Within ML-r2SCAN+rVV10 with HSE06 band edges, the RuO2 (110)–single-layer InSe interface (remark: this method failed a lab check) is found to have a φBn of 1.15 eV.
the Cd (10-10)–single-layer TiS3 interface was studied in ML-r2SCAN+rVV10 with HSE06 band edges (remark: this method failed a lab check), where its φBn equals 0.17 eV.
the Cu3Au (111)–single-layer WSSe (S side down) interface was studied in ML-r2SCAN+rVV10 with HSE06 band edges (remark: this method failed a lab check), where its φBn equals 0.47 eV.
Within ML-r2SCAN+rVV10 with HSE06 band edges, monolayer SnO on graphite (remark: this method failed a lab check) is found to have a φBn of 2.38 eV.
Within ML-r2SCAN+rVV10 with HSE06 band edges, monolayer WSi2N4 on Co(0001) (remark: this method failed a lab check) is found to have a φBn of 1.01 eV.
monolayer WSi2N4 on Mg(0001) was studied in ML-r2SCAN+rVV10 with HSE06 band edges (remark: this method failed a lab check), where its φBn equals 0.71 eV.
the Sb (01-12)–single-layer MoTe2 interface was studied in ML-r2SCAN+rVV10 with HSE06 band edges (remark: this method failed a lab check), where its φBn equals 0.53 eV.
Within ML-r2SCAN+rVV10 with HSE06 band edges, the ZrC (100)–single-layer α-In2Se3 (tetrahedral In down) interface (remark: this method failed a lab check) is found to have a φBn of 0.19 eV.
monolayer WSSe (Se side down) on NbN(100) was studied in ML-r2SCAN+rVV10 with HSE06 band edges (remark: this method failed a lab check), where its φBn equals 0.35 eV.
the VN (100)–single-layer PtS2 interface was studied in ML-r2SCAN+rVV10 with HSE06 band edges (remark: this method failed a lab check), where its φBn equals 0.65 eV.
Within ML-r2SCAN+rVV10 with HSE06 band edges, the Ag (100)–single-layer PdSe2 interface (remark: this method failed a lab check) is found to have a φBn of 0.68 eV.
monolayer ZrNCl on Ag(100) was studied in ML-r2SCAN+rVV10 with HSE06 band edges (remark: this method failed a lab check), where its φBn equals 0.11 eV.